ML estimates for possibly hypothetical materials (not first-principles results):

formula	symmetry	theory	result
TlNdMo₂O₈	P4/nnc	ML-DFT-r2SCAN	hole density of states mass 5 m_e
Sr₂YScIn₆CoPt₂	Amm2	ML-DFT-r2SCAN	unscreened plasma energy of free electrons 2.9 eV
Th₃Ti₃Sn₄	I-43d	ML-DFT-r2SCAN	elastic constant (C44) 48 GPa
CaLaNi₆Ag₂B₃Pd₈	Cm	ML-DFT-r2SCAN	Young's modulus 139 GPa